| Compound | Space group | System | Theory | Remark | Result |
|---|---|---|---|---|---|
| junction between In0.5625Ga0.4375As0.8125Sb0.1875 and Al0.625In0.375As grown on AlP(001) | - | - | ML-HSE06 + spin-orbit coupling | this method failed a lab check | conduction-band edge of In0.375Al0.625As above that of In0.5625Ga0.4375As0.8125Sb0.1875 0.34 eV |
| AgH3F4 | R-3c | - | ML-r2SCAN+U | without LO-TO splitting | maximum zone-center phonon frequency (no LO-TO splitting) 2732 cm^-1 |
| ScSi in contact with CdTe(001) | - | - | ML-r2SCAN | - | specific interface energy γi -0.02 J/m^2 |
| In3Pt12Ge | P6/mmm | - | ML-r2SCAN, quasi-harmonic to first order | - | r²SCAN orientation-averaged coefficient of linear thermal expansion at 300 K 10.8 ppm/K |
| K2Zn5As4 | Cmcm | temperature: 300 | ML-r2SCAN | - | κL (avg., isotopically pure, 300 K, r2SCAN-BTE) 1.45 W/m·K |
| a-ZrO2-HfO2-Nb2O5-La2O3 (molar ratio 51.2:29.8:14.3:4.8) | - | - | ML-r2SCAN with HSE06's shift | a learned potential made the glass; this method failed a lab check | predicted optical band gap Eg from the Tauc plot 4.48 eV |
| trigonal Zr5Te6(10-11)/cubic BAs(111)B contact, coincidence cell 2 | - | - | ML-r2SCAN+rVV10 with HSE06 band edges | this method failed a lab check | barrier height ΦBn 1.32 eV |
| MgBaO2 | Cmcm | - | ML-PBEsol | - | ε(0) 16.9 |